ML-r2SCAN+rVV10 predicts that Ce3ZnAlS7 (space group P63) has a shear modulus of 30 GPa.

ML-r2SCAN with HSE06 band edges gives aluminum replacing titanium in barium titanate (space group R3m) (remark: further charges may be stable) a trap level E_t − E_v (1-/0) of 0.8 eV.

ML-r²SCAN predicts that the Zr5Pb3/AlN(10-10) interface has an interfacial energy of 1.7 J m⁻².

ML-r²SCAN gives Cr2Pd4AuAl3 (space group P-4m2) a ΔH_f of -0.5 eV atom⁻¹.

ML-r²SCAN gives cesium hexafluoroosmate(IV) (space group P-3m1) a predicted bandgap of 0.7 eV.

ML-r2SCAN+rVV10 predicts that a Bi4Ge3O12(100)/Rb2CaH4(001) junction (remark: this method failed a lab check) has a separation work of 0.7 J m⁻².

ML-r2SCAN+rVV10 predicts that Ir(111) on KBr(001) (rock salt structure) (remark: this method failed a lab check) has an ideal work of separation (W_sep) of 0.5 J m⁻².

ML-r²SCAN predicts that SrCa3Y3In17Pd3 (space group Pmma) has a ΔH_f of -0.6 eV atom⁻¹.

ML-r2SCAN+rVV10 with HSE06 band edges gives YOF(0001) covered by YMg(100) (remark: this method failed a lab check) a Φ_Bn of 1.1 eV.

ML-r²SCAN predicts that the (211) surface plane of MgRhP2 (space group Pnma) has a surface energy γ of 0.9 J m⁻².

ML-r²SCAN gives NaMgAuF10 (space group R3) a predicted bandgap of 2.1 eV.

ML-r2SCAN+rVV10 predicts that SrMg4Si3 (space group P4/mmm) has a B_0 of 58 GPa.